Ba$_{0.5}$Pb$_{0.5}$ZrO$_3$/LaScO$_3$ heterojunction on Ba$_{0.5}$Sr$_{0.5}$Hf$_{0.75}$Sn$_{0.25}$O$_3$(001) / an ML model of a dielectric-dependent hybrid + spin-orbit coupling (remark: this method failed a lab check) / VBO (Ba$_{0.5}$Pb$_{0.5}$ZrO$_3$ relative to LaScO$_3$) 0.5 eV
hexagonal Ta$_2$SrBa$_3$O$_9$ [P6$_3$/m] / ML-r²SCAN / incompressibility 88 GPa
P4/nmm CaHI(001) on Pbcn MgTe2O5(010) / ML-r2SCAN+rVV10 with HSE06 band edges / VBO (CaHI relative to MgTe$_2$O$_5$) -0.4 eV
monoclinic K$_3$BN$_2$ [P2$_1$/c], Cl$_\text{N}$ / ML-HSE (remark: further charges may be stable) / E(0/+) - E$_{VBM}$ 1.9 eV
cubic MgSr$_3$Se$_4$ [Pm$\bar{3}$m] / ML-r2SCAN+rVV10 / formation energy per atom -2.0 eV atom⁻¹
Be(0001)/AlInP$_2$(112) [zincblende (110)] stack / ML-r2SCAN+rVV10 (remark: this method failed a lab check) / work of interfacial separation 1.3 J/m2
orthorhombic GaSc$_2$Sb$_3$ [Cmc2$_1$] / ML-r²SCAN / shear modulus of elasticity 31 GPa
PdTaSi [P42/mmc], (101) surface / an ML model of the study of adsorption in HSE06+D4 (starting from r2SCAN's structures) / Cl adsorption energy (HSE06+D4) -2.2 eV
a-Y$_{0.37}$La$_{0.35}$Hf$_{0.15}$Ta$_{0.13}$O$_{1.705}$ / ML-r2SCAN+rVV10 (remark: a learned potential made the glass) / density 6.6 g/cc
tetragonal La$_2$BOC [P4/mmm] / ML-r²SCAN / ħω_p 4.0 eV
ML α-In$_2$Se$_3$ (tetrahedral In down) contacted by Ni(111) / ML-r2SCAN+rVV10 / rigid work of separation 1.3 J/m2
orthorhombic SrHfSe$_3$ (strontium hafnium selenide) [Fddd] / ML-r2SCAN+rVV10 / formation energy per atom -1.9 eV atom⁻¹
rhombohedral ordered Sn$_{0.75}$Ge$_{0.25}$WO$_4$ [R3] / ML-r²SCAN / high-frequency dielectric constant ε$_∞$ 3.9
InAs/GaP$_{0.0625}$Sb$_{0.9375}$ heterojunction on InP(001) / ML-HSE06 + spin-orbit coupling (remark: this method failed a lab check) / VBO (InAs relative to GaP$_{0.0625}$Sb$_{0.9375}$) -0.6 eV
Co(0001)/NiGe(111) interface / ML-r2SCAN+rVV10 (remark: this method failed a lab check) / work of separation (WoS) 3.2 J/m2
CuZn(110) on C-ended W2C(110) (ζ-Fe2N structure) / ML-r2SCAN+rVV10 (remark: this method failed a lab check) / work of separation (WoS) 2.5 J/m2
Al(111) contact to Na$_3$P(10$\bar{1}$0), lattice match 2 / ML-r2SCAN+rVV10 with HSE06 band edges (remark: this method failed a lab check) / electron barrier height 0.0 eV
P21/c MoO2(10-1) on Fd-3m MgAl2O4(100), fit 2 / ML-r2SCAN+rVV10 with HSE06 band edges (remark: this method failed a lab check) / electron barrier height 3.5 eV
orthorhombic RbYTe$_2$O$_6$ [Pnma] / ML-HSE / high-frequency dielectric constant ε$_∞$ 3.1
orthorhombic Bi$_2$MgBa$_2$ [Cmc2$_1$], Cu$_\text{Mg}$ / ML-HSE (remark: further charges may be stable) / E(0/+) - E$_{VBM}$ 0.0 eV
crystalline TaWN2 on amorphous Al2O3 / ML-r²SCAN (remark: a learned potential made the glass; this method failed a lab check) / WF_eff 4.8 eV
ML PdSe$_2$ contacted by VN(100) / ML-r2SCAN+rVV10 / rigid work of separation 0.9 J/m2
(010) monoclinic Y$_2$Li$_2$B$_2$TeO$_{10}$ surface [P2$_1$/c] / ML-r2SCAN+rVV10 / IP 6.4 eV
(001) orthorhombic RhNaS surface [Pnma] / ML-r2SCAN+rVV10 / work function Φ 2.5 eV